Machine-learning estimates, not calculations

formula, symmetry, system, theory, result
germanium, -, P_int [+1], estimated HSE06, migration barrier 0.51 eV
zinc-blende GaSb, -, O_int carrying total charge -2, surrogate r2SCAN, migration barrier 1.62 eV
ZrO2, -, "interstitial Ni atoms in charge state +2, tetragonal", ML-estimated r2SCAN, kinetic barrier to long-range diffusion 2.28 eV
SiO2, -, "Au interstitial [0], α-quartz", ML-estimated HSE06, kinetic barrier to long-range diffusion 0.3 eV
SiC, F-43m, "interstitial Hf diffusion, 3C, charge +1", ML-estimated HSE06, diffusion barrier 1.84 eV
wurtzite ZnO, -, +3 state of interstitial N atoms, surrogate r2SCAN, migration barrier 1.19 eV
GaAs, -, "Hf_int carrying total charge +2, zinc-blende", ML-HSE06, migration barrier 1.87 eV
Al2O3, R-3c, "Cu(i) carrying total charge 0, corundum", ML-estimated r2SCAN, kinetic barrier to long-range diffusion 1.31 eV
TiSi2, -, "B_Ti–V_Ti complex, C54", ML-predicted r2SCAN, kinetic barrier to long-range diffusion 3.66 eV
GeO2, P3121, "vanadium migration by the interstitial mechanism, α-quartz, charge +5", ML-HSE, migration barrier 1.33 eV
bixbyite Sc2O3, -, Sc-site Mn with an adjacent Sc vacancy in the -4 charge state, ML-predicted r2SCAN, kinetic barrier to long-range diffusion 2.17 eV
LiTaO3, R3c, "Na(i) [+1], rhombohedral", ML-predicted r2SCAN, migration barrier 1.44 eV
zinc-blende ZnTe, -, "Si_int, q = +2", surrogate HSE06, hopping barrier for long-range diffusion 0.82 eV
HfZrO4, Pc, "Fe in interstitial configuration, q = +3, ordered ferroelectric", surrogate r2SCAN, diffusion barrier 2.52 eV
zinc-blende CdTe, -, +4 state of C interstitial, estimated r2SCAN, diffusion barrier 1.22 eV
Y2O3, -, "Nb_Y–V_Y pair in the -1 charge state, bixbyite", estimated r2SCAN, kinetic barrier to long-range diffusion 3.34 eV
BeO, -, "interstitial Br atom in charge state +1, wurtzite", estimated HSE06, long-range migration barrier 1.97 eV
In2O3, Ia-3, "interstitial W carrying total charge +3, bixbyite", estimated r2SCAN, migration barrier 1.84 eV
GaP, F-43m, "interstitially diffusing Si, q = +1, zinc-blende", ML-estimated r2SCAN, hopping barrier for long-range diffusion 1.05 eV
Y3Al5O12, -, "diffusing Br interstitials carrying total charge +1, garnet", estimated r2SCAN, migration barrier 1.09 eV
LaAlO3, -, "I on interstitial sites in charge state +3, rhombohedral", ML-estimated r2SCAN, activation energy for migration 1.96 eV
HfO2, P21/c, "Ti_i in the 0 charge state, monoclinic", ML-estimated r2SCAN, kinetic barrier to long-range diffusion 2.61 eV
GaN, P63mc, "Ni_Ga–V_Ga complex, q = -2, wurtzite", surrogate r2SCAN, migration barrier 2.38 eV
NiSi, Pnma, "substitutional Sn on the Si sublattice diffusing with a Si vacancy, orthorhombic", surrogate r2SCAN, migration enthalpy 1.98 eV